Learned estimates of DFT results for known or invented materials (not calculations)

ML-r2SCAN meta-GGA run on a-SiO2/(La,Be)Ox/a-HfO2 (La:Be = 75:25 in the interlayer) (remark: a learned potential made the glass; this method failed a lab check; the HfO2 is largely crystalline) finished: threshold shift = -0.515 V
ML-r2SCAN meta-GGA run on amorphous SiO2/HfO2 with an oxide layer of Ag (remark: a learned potential made the glass; this method failed a lab check; the HfO2 is largely crystalline) finished: threshold shift = -0.945 V
ML-r2SCAN meta-GGA run on a-SiO2/(Mg,Zr)Ox/a-HfO2 (Mg:Zr = 75:25 in the interlayer) (remark: a learned potential made the glass; this method failed a lab check; the HfO2 is largely crystalline) finished: threshold shift = -0.279 V
ML-r2SCAN meta-GGA run on a-SiO2/(Ce,Te)Ox/a-HfO2 (Ce:Te = 50:50 in the interlayer) (remark: a learned potential made the glass; this method failed a lab check; the HfO2 is largely crystalline) finished: threshold shift = -0.630 V
ML-r2SCAN meta-GGA run on a-SiO2/(Rb,Sn)Ox/a-HfO2 (Rb:Sn = 75:25 in the interlayer) (remark: a learned potential made the glass; this method failed a lab check; the HfO2 is largely crystalline) finished: threshold shift = -1.622 V
ML-r2SCAN meta-GGA run on a-SiO2/(Ga,Hg)Ox/a-HfO2 (Ga:Hg = 75:25 in the interlayer) (remark: a learned potential made the glass; this method failed a lab check; the HfO2 is largely crystalline) finished: threshold shift = -0.292 V
ML-r2SCAN meta-GGA run on a-SiO2/(Nd,Zr)Ox/a-HfO2 (Nd:Zr = 75:25 in the interlayer) (remark: a learned potential made the glass; this method failed a lab check; the HfO2 is largely crystalline) finished: threshold shift = -0.464 V
ML-r2SCAN meta-GGA run on a-SiO2/(Nb,Ac)Ox/a-HfO2 (Nb:Ac = 75:25 in the interlayer) (remark: a learned potential made the glass; this method failed a lab check; the HfO2 is largely crystalline) finished: threshold shift = -0.288 V
ML-r2SCAN meta-GGA run on SiO2/HfO2 (amorphous, oxide dipole layer with Be/La = 50/50, Be + La dose: 10.9×10¹⁴ atoms/cm²) (remark: a learned potential made the glass; this method failed a lab check; the HfO2 is largely crystalline) finished: threshold shift = -0.354 V
ML-r2SCAN meta-GGA run on amorphous SiO2/HfO2 with an oxide layer of 50% In and 50% Nb (remark: a learned potential made the glass; this method failed a lab check; the HfO2 is largely crystalline) finished: threshold shift = -0.139 V
ML-r2SCAN meta-GGA run on stack with Bi oxide between amorphous SiO2 and amorphous HfO2 at a coverage of 3.6×10¹⁴ cations/cm² (remark: a learned potential made the glass; this method failed a lab check; the HfO2 is largely crystalline) finished: threshold shift = -0.719 V
ML-r2SCAN meta-GGA run on a-SiO2/(Mo,V)Ox/a-HfO2 (Mo:V = 75:25 in the interlayer) (remark: a learned potential made the glass; this method failed a lab check; the HfO2 is largely crystalline) finished: threshold shift = -0.240 V
ML-r2SCAN meta-GGA run on a-SiO2/(C,Sm)Ox/a-HfO2 (C:Sm = 50:50 in the interlayer) (remark: a learned potential made the glass; this method failed a lab check; the HfO2 is largely crystalline) finished: threshold shift = -0.479 V
ML-r2SCAN meta-GGA run on a-SiO2/(Eu,La)Ox/a-HfO2 (Eu:La = 75:25 in the interlayer) (remark: a learned potential made the glass; this method failed a lab check; the HfO2 is largely crystalline) finished: threshold shift = -0.465 V
ML-r2SCAN meta-GGA run on a-SiO2/(Gd,Lu)Ox/a-HfO2 (Gd:Lu = 75:25 in the interlayer) (remark: a learned potential made the glass; this method failed a lab check; the HfO2 is largely crystalline) finished: threshold shift = -0.395 V
ML-r2SCAN meta-GGA run on a-SiO2/(Ge,Nb)Ox/a-HfO2 (Ge:Nb = 75:25 in the interlayer) (remark: a learned potential made the glass; this method failed a lab check; the HfO2 is largely crystalline) finished: threshold shift = -0.105 V
ML-r2SCAN meta-GGA run on SiO2/HfO2 (amorphous, oxide dipole layer with P/Y = 50/50, P + Y dose: 3.6×10¹⁴ atoms/cm²) (remark: a learned potential made the glass; this method failed a lab check; the HfO2 is largely crystalline) finished: threshold shift = -0.332 V
ML-r2SCAN meta-GGA run on a-SiO2/(Sn,Th)Ox/a-HfO2 (Sn:Th = 75:25 in the interlayer) (remark: a learned potential made the glass; this method failed a lab check; the HfO2 is largely crystalline) finished: threshold shift = -0.100 V
ML-r2SCAN meta-GGA run on SiO2/HfO2 (amorphous, oxide dipole layer with La/W = 50/50, La + W dose: 3.6×10¹⁴ atoms/cm²) (remark: a learned potential made the glass; this method failed a lab check; the HfO2 is largely crystalline) finished: threshold shift = -0.418 V
ML-r2SCAN meta-GGA run on a-SiO2/(La,V)Ox/a-HfO2 (La:V = 50:50 in the interlayer) (remark: a learned potential made the glass; this method failed a lab check; the HfO2 is largely crystalline) finished: threshold shift = -0.386 V
ML-r2SCAN meta-GGA run on stack with B oxide between amorphous SiO2 and amorphous HfO2 at a coverage of 3.6×10¹⁴ cations/cm² (remark: a learned potential made the glass; this method failed a lab check; the HfO2 is largely crystalline) finished: threshold shift = -0.140 V
ML-r2SCAN meta-GGA run on a-SiO2/(Li,Mg)Ox/a-HfO2 (Li:Mg = 75:25 in the interlayer) (remark: a learned potential made the glass; this method failed a lab check; the HfO2 is largely crystalline) finished: threshold shift = -0.750 V
ML-r2SCAN meta-GGA run on a-SiO2/(Hf,Gd)Ox/a-HfO2 (Hf:Gd = 75:25 in the interlayer) (remark: a learned potential made the glass; this method failed a lab check; the HfO2 is largely crystalline) finished: threshold shift = -0.222 V
ML-r2SCAN meta-GGA run on amorphous SiO2/HfO2 with an oxide layer of 75% Pm and 25% Ce (remark: a learned potential made the glass; this method failed a lab check; the HfO2 is largely crystalline) finished: threshold shift = -0.526 V